Approximate values from a learned model for materials that may not exist:

We ran ML-r2SCAN meta-GGA on a-SiO2/a-HfO2 (oxide layer: 50% Sc + 50% Yb) (remark: a learned potential made the glass; this method failed a lab check; the HfO2 is largely crystalline) and found that its threshold shift is -0.179 V.
We ran ML-r2SCAN meta-GGA on a-SiO2/a-HfO2 (oxide layer: 75% Nd + 25% W) (remark: a learned potential made the glass; this method failed a lab check; the HfO2 is largely crystalline) and found that its threshold shift is -0.427 V.
We ran ML-r2SCAN meta-GGA on a-SiO2/a-HfO2 (oxide layer: 75% Y + 25% In) (remark: a learned potential made the glass; this method failed a lab check; the HfO2 is largely crystalline) and found that its threshold shift is -0.330 V.
We ran ML-r2SCAN meta-GGA on a-SiO2/a-HfO2 (oxide layer: 50% Bi + 50% Ti) (remark: a learned potential made the glass; this method failed a lab check; the HfO2 is largely crystalline) and found that its threshold shift is -0.402 V.
We ran ML-r2SCAN meta-GGA on a-SiO2/a-HfO2 (oxide layer: 50% Pb + 50% Tm) (remark: a learned potential made the glass; this method failed a lab check; the HfO2 is largely crystalline) and found that its threshold shift is -0.614 V.
When a-SiO2/a-HfO2 (oxide layer: 50% Ga + 50% La) is calculated with ML-r2SCAN meta-GGA (remark: a learned potential made the glass; this method failed a lab check; the HfO2 is largely crystalline), the threshold shift is -0.357 V.
We ran ML-r2SCAN meta-GGA on a-SiO2/a-HfO2 (oxide layer: 75% Ge + 25% Ti) (remark: a learned potential made the glass; this method failed a lab check; the HfO2 is largely crystalline) and found that its threshold shift is -0.070 V.
When an amorphous SiO2/HfO2 stack with a layer of boron oxide at a cation areal density of 10.9×10¹⁴ cm⁻² is calculated with ML-r2SCAN meta-GGA (remark: a learned potential made the glass; this method failed a lab check; the HfO2 is largely crystalline), the threshold shift is -0.140 V.
When a-SiO2/(P,V)Ox/a-HfO2 (interlayer with P:V = 50:50 and 3.6×10¹⁴ cations cm⁻²) is calculated with ML-r2SCAN meta-GGA (remark: a learned potential made the glass; this method failed a lab check; the HfO2 is largely crystalline), the threshold shift is -0.387 V.
When a-SiO2/a-HfO2 (oxide layer: 75% Si + 25% Sr) is calculated with ML-r2SCAN meta-GGA (remark: a learned potential made the glass; this method failed a lab check; the HfO2 is largely crystalline), the threshold shift is -0.442 V.
We ran ML-r2SCAN meta-GGA on amorphous SiO2/HfO2 with an oxide layer of 50% Lu and 50% W, at 3.6×10¹⁴ cations/cm² (remark: a learned potential made the glass; this method failed a lab check; the HfO2 is largely crystalline) and found that its threshold shift is -0.099 V.
When amorphous SiO2/HfO2 with an oxide layer of 75% Sc and 25% Th is calculated with ML-r2SCAN meta-GGA (remark: a learned potential made the glass; this method failed a lab check; the HfO2 is largely crystalline), the threshold shift is -0.186 V.
We ran ML-r2SCAN meta-GGA on a-SiO2/a-HfO2 (oxide layer: 75% Tl + 25% La) (remark: a learned potential made the glass; this method failed a lab check; the HfO2 is largely crystalline) and found that its threshold shift is -1.061 V.
We ran ML-r2SCAN meta-GGA on a-SiO2/a-HfO2 (oxide layer: 75% P + 25% Ba) (remark: a learned potential made the glass; this method failed a lab check; the HfO2 is largely crystalline) and found that its threshold shift is -0.749 V.
When a-SiO2/a-HfO2 (oxide layer: 75% Dy + 25% Zr) is calculated with ML-r2SCAN meta-GGA (remark: a learned potential made the glass; this method failed a lab check; the HfO2 is largely crystalline), the threshold shift is -0.311 V.
We ran ML-r2SCAN meta-GGA on a-SiO2/a-HfO2 (oxide layer: 75% Ca + 25% Sm) (remark: a learned potential made the glass; this method failed a lab check; the HfO2 is largely crystalline) and found that its threshold shift is -0.793 V.
We ran ML-r2SCAN meta-GGA on a-SiO2/a-HfO2 (oxide layer: 50% Bi + 50% Sc) (remark: a learned potential made the glass; this method failed a lab check; the HfO2 is largely crystalline) and found that its threshold shift is -0.457 V.
We ran ML-r2SCAN meta-GGA on amorphous SiO2/HfO2 with an oxide layer of 75% Sr and 25% Ce (remark: a learned potential made the glass; this method failed a lab check; the HfO2 is largely crystalline) and found that its threshold shift is -0.912 V.
We ran ML-r2SCAN meta-GGA on a-SiO2/a-HfO2 (oxide layer: 50% Al + 50% Na) (remark: a learned potential made the glass; this method failed a lab check; the HfO2 is largely crystalline) and found that its threshold shift is -0.846 V.
When amorphous SiO2/HfO2 with an oxide layer of 75% B and 25% Nb is calculated with ML-r2SCAN meta-GGA (remark: a learned potential made the glass; this method failed a lab check; the HfO2 is largely crystalline), the threshold shift is -0.137 V.
When amorphous SiO2/HfO2 with an oxide layer of 75% Sn and 25% B is calculated with ML-r2SCAN meta-GGA (remark: a learned potential made the glass; this method failed a lab check; the HfO2 is largely crystalline), the threshold shift is -0.041 V.
We ran ML-r2SCAN meta-GGA on a-SiO2/a-HfO2 (oxide layer: 75% Ce + 25% Sn) (remark: a learned potential made the glass; this method failed a lab check; the HfO2 is largely crystalline) and found that its threshold shift is -0.416 V.
We ran ML-r2SCAN meta-GGA on a-SiO2/a-HfO2 (oxide layer: 75% Mo + 25% Sn) (remark: a learned potential made the glass; this method failed a lab check; the HfO2 is largely crystalline) and found that its threshold shift is -0.230 V.
When a-SiO2/a-HfO2 (oxide layer: 75% B + 25% Dy) is calculated with ML-r2SCAN meta-GGA (remark: a learned potential made the glass; this method failed a lab check; the HfO2 is largely crystalline), the threshold shift is -0.230 V.
When amorphous SiO2/HfO2 with an oxide layer of 75% V and 25% Ba is calculated with ML-r2SCAN meta-GGA (remark: a learned potential made the glass; this method failed a lab check; the HfO2 is largely crystalline), the threshold shift is -0.594 V.
When amorphous SiO2/HfO2 with an oxide layer of 50% Ac and 50% Tb is calculated with ML-r2SCAN meta-GGA (remark: a learned potential made the glass; this method failed a lab check; the HfO2 is largely crystalline), the threshold shift is -0.514 V.
When a-SiO2/a-HfO2 (oxide layer: 75% Ba + 25% Ho) is calculated with ML-r2SCAN meta-GGA (remark: a learned potential made the glass; this method failed a lab check; the HfO2 is largely crystalline), the threshold shift is -1.149 V.
We ran ML-r2SCAN meta-GGA on a-SiO2/(Ag,Li)Ox/a-HfO2 (interlayer with Ag:Li = 50:50 and 3.6×10¹⁴ cations cm⁻²) (remark: a learned potential made the glass; this method failed a lab check; the HfO2 is largely crystalline) and found that its threshold shift is -1.018 V.
We ran ML-r2SCAN meta-GGA on amorphous SiO2/HfO2 with an oxide layer of 50% Mo and 50% In (remark: a learned potential made the glass; this method failed a lab check; the HfO2 is largely crystalline) and found that its threshold shift is -0.194 V.
We ran ML-r2SCAN meta-GGA on a-SiO2/a-HfO2 (oxide layer: 75% Mo + 25% Ta) (remark: a learned potential made the glass; this method failed a lab check; the HfO2 is largely crystalline) and found that its threshold shift is -0.265 V.
We ran ML-r2SCAN meta-GGA on a-SiO2/a-HfO2 (oxide layer: 50% Ge + 50% Y) (remark: a learned potential made the glass; this method failed a lab check; the HfO2 is largely crystalline) and found that its threshold shift is -0.190 V.
We ran ML-r2SCAN meta-GGA on a-SiO2/a-HfO2 (oxide layer: 50% Sn + 50% Ga) (remark: a learned potential made the glass; this method failed a lab check; the HfO2 is largely crystalline) and found that its threshold shift is 0.045 V.